Estimates for ideal, clean interfaces

| Crystal | Method | Remark | Ideal work of separation [J/m²] |
|---|---|---|---|
| Fd-3m ZnGa2O4(100) on F-43m VFeSb(100) | estimated r²SCAN+rVV10 | - | 2.53 |
| molybdenum phosphide (0001) on top of YCo5(0001) | estimated r²SCAN+rVV10 | - | 4.75 |
| β-Co(111) on top of pentatitanium trisilicide (0001) | estimated r²SCAN+rVV10 | - | 4.33 |
| NbIr(110) on top of Ti3AlN(110) | estimated r²SCAN+rVV10 | - | 5.01 |
| iridium(110) on top of cobalt disulfide (100) | estimated r²SCAN+rVV10 | - | 2.74 |
| Nb2B3(111) on top of niobium(111) | estimated r²SCAN+rVV10 | - | 4.19 |
| divanadium carbide (010) on top of Li2PdO2(011) | estimated r²SCAN+rVV10 | this method failed a lab check: work of separation | 2.96 |
| titanium(III) oxide (11-20) on top of Ba3W2O9(11-20) | estimated r²SCAN+rVV10 | this method failed a lab check: work of separation | 1.03 |
| HfSiS(001) on top of Hf2Te(100) | estimated r²SCAN+rVV10 | - | 1.18 |
| scandium trialuminide (111) on top of SrPd2(111) | estimated r²SCAN+rVV10 | - | 2.43 |
| Fm-3m Al(100) on Im-3m W(111) | estimated r²SCAN+rVV10 | - | 4.42 |
| Pm-3m NdHg(110) on P-3m1 Co2AlSi2(0001) | estimated r²SCAN+rVV10 | - | 2.47 |
| P63/mmc Cr2AlC(0001) on R-3c CaCO3(10-11) | estimated r²SCAN+rVV10 | this method failed a lab check: work of separation | 0.83 |
| dititanium oxide (10-10) on top of Ru7B3(10-10) | estimated r²SCAN+rVV10 | - | 6.19 |
| Fm-3m Co2MnSi(111) on R-3m NaHoS2(0001) | estimated r²SCAN+rVV10 | this method failed a lab check: work of separation | 1.28 |
| dysprosium(10-11) on top of beryllium selenide (111)A | estimated r²SCAN+rVV10 | this method failed a lab check: work of separation | 1.97 |